{"compound": "InGaAs (In content 25%)/Al0.875Ga0.125As0.8125P0.1875, strained to GaAs (001)", "method": "ML-HSE06 + SOC", "remark": "this method failed a lab check", "conduction band discontinuity ΔEc (positive if higher in Al0.875Ga0.125As0.8125P0.1875) [eV]": 0.32}